Estimates for ideal, clean interfaces

* P63/mmc Nb2AlC(0001) on P63/mmc Dy(10-10): estimated r²SCAN+rVV10 work of separation 3.2 J/m2
* P4/mbm Mo3B2(110) on I-42d CuInTe2(110): estimated r²SCAN+rVV10 (remark: this method failed a lab check: work of separation) work of separation 2.52 J/m2
* P63/mmc Hf(0001)/P63/mmc NiSb(10-11): estimated r²SCAN+rVV10 work of separation 3.49 J/m2
* Pbcn Mo2C(010)/P-3m1 ZrTe2(0001): estimated r²SCAN+rVV10 work of separation 1.57 J/m2
* Fm-3m HfC(100)/P4/mbm Nb3Si2(100): estimated r²SCAN+rVV10 work of separation 2.69 J/m2
* Pnma Cr3C(010)/P63/mmc CuS(0001): estimated r²SCAN+rVV10 work of separation 4.08 J/m2
* W(110) on MgF2(101) (rutile structure): estimated r²SCAN+rVV10 (remark: this method failed a lab check: a work of adhesion's change between two substrates) work of separation 0.78 J/m2
* P4/mbm Nb3Si2(100)/C2/c Nb2O5(001): estimated r²SCAN+rVV10 (remark: this method failed a lab check: work of separation) work of separation 2.32 J/m2
* Pm-3m YAg(111)/Pnnm FeAs2(010): estimated r²SCAN+rVV10 (remark: this method failed a lab check: work of separation) work of separation 3.01 J/m2
* Cmcm ScSi(010)/Ibam Ti6Ge5(011): estimated r²SCAN+rVV10 work of separation 2.18 J/m2
* Imm2 Cu2GeTe3(010)/Fm-3m LaMg3(110): estimated r²SCAN+rVV10 work of separation 1.56 J/m2
* Cmcm NiB(111) on Fm-3m MgSe(100): estimated r²SCAN+rVV10 (remark: this method failed a lab check: work of separation) work of separation 0.54 J/m2